# Machine-learning estimates for real and hypothetical materials

According to ML-r2SCAN meta-GGA, Al2WO6 (No. 136) (remark: without LO-TO splitting) has a top zone-centre optical mode of 906 cm⁻¹.